{"compound": "Y2ZrO5", "space_group": "No. 63", "method": "ML-HSE06, on the structure from r2SCAN", "electronic contribution to the relative permittivity at the HSE06 level": 3.46}
{"compound": "Sb3AsPSe3O4", "space_group": "No. 166", "method": "ML-r2SCAN and r2SCAN+rVV10", "high-frequency dielectric constant ε_∞": 8.8}
{"compound": "RbNaMgInO4", "space_group": "P21", "method": "ML-HSE06, on the structure from r2SCAN", "electronic contribution to the relative permittivity at the HSE06 level": 2.95}
{"compound": "LiCdBSe3", "space_group": "Cc", "method": "ML-r2SCAN and r2SCAN+rVV10", "high-frequency dielectric constant ε_∞": 5.57}
{"compound": "Cs6Ga4MoAsP7", "space_group": "No. 186", "method": "ML-DFT-HSE06", "high-frequency dielectric constant ε_∞": 7.48}
{"compound": "ordered Sc0.25In0.75N", "space_group": "No. 8", "method": "ML-DFT-r2SCAN", "high-frequency dielectric constant ε_∞ (r2SCAN)": 6.89}
{"compound": "Cs9Be3Ga3P10", "space_group": "No. 2", "method": "ML-DFT-r2SCAN", "high-frequency dielectric constant ε_∞ (r2SCAN)": 5.39}
{"compound": "Ca2Ti11O24", "space_group": "No. 1", "method": "ML-HSE06, on the structure from r2SCAN+rVV10", "electronic contribution to the relative permittivity at the HSE06 level": 4.85}
{"compound": "NaNdMo2O8", "space_group": "No. 12", "method": "ML-DFT-r2SCAN", "high-frequency dielectric constant ε_∞ (r2SCAN)": 3.73}
{"compound": "Mo2P4S13", "space_group": "No. 2", "method": "ML-r2SCAN+rVV10 and HSE06", "high-frequency dielectric constant ε_∞": 5.41}
{"compound": "Mn3Ta2O8", "space_group": "No. 15", "method": "ML-r2SCAN+U and HSE06", "high-frequency dielectric constant ε_∞": 4.06}
{"compound": "Nd4CuO7", "space_group": "No. 12", "method": "ML-DFT-HSE06", "high-frequency dielectric constant ε_∞": 4.42}